Output of a DFT surrogate (not calculations)

When SeRh4Zn2Hg in P4/mmm is calculated with ML-DFT (r2SCAN), the rms Fermi velocity is 4.89 ×10⁵ m/s.

When amorphous Si85N8H7 at 2.304 g/cm³ is calculated with ML-r²SCAN+rVV10 (remark: a learned potential made the glass; the potential biases the coordination), the mean coordination is 3.9.

When Ca5Si2Ir5 in C2/m is calculated with ML-DFT (r2SCAN), the largest atomic moment is 0.170 μB.

When LaPbGa3 in Cmcm is calculated with ML-DFT (r2SCAN), the reflectance (dip in reflectance) is 58.2 %.

We ran ML-DFT (r2SCAN) on NiIrPdPt2 in Cm and found that its elastic constant (C13) is 175 GPa.

When Al4Si3O12 in I-42d is calculated with ML-PBEsol+U, the highest polar longitudinal frequency is 1112 cm-1.

We ran ML-DFT (r2SCAN) on AuSbS2 in R-3 and found that its electron mass (along c) is 0.58 m_e.

When Ag12Zn3Ca in P4/mmm is calculated with ML-DFT (r2SCAN), the states at Fermi level is 0.287 per eV per atom.

When LiC(011) on a rhombohedral Al2O3(0001) substrate is calculated with ML-r²SCAN+rVV10 with HSE06 band edges, the conduction offset (film less substrate) is -3.10 eV.

We ran ML-DFT (r2SCAN) on Ti5In2Sb2 in Cmce and found that its lowest plasma frequency is 1.26 eV.

When Na(111) on top of PdCoO2(01-15) is calculated with ML-r²SCAN+rVV10, the contact potential is -2.43 eV.

When Zn8Au2Sn in C2/m is calculated with ML-DFT (r2SCAN), the interband ε2 (2 eV) is 20.2.

We ran ML-DFT (r2SCAN) on Hf3Zn3O in Fd-3m and found that its cohesive energy with spin-orbit coupling is 4.66 eV/atom.

We ran ML-DFT (r2SCAN) on W4Rh2C in Fd-3m and found that its vibrational free energy (1000 K) is -346 meV/atom.

We ran ML-DFT (r2SCAN) on GdIrCu in Imma and found that its net magnetic moment is 2.059 μB per atom.

We ran ML-DFT (r2SCAN) on Ca4La2Ag9Mo4Rh2 in P-3m1 and found that its elastic constant (C13) is 54 GPa.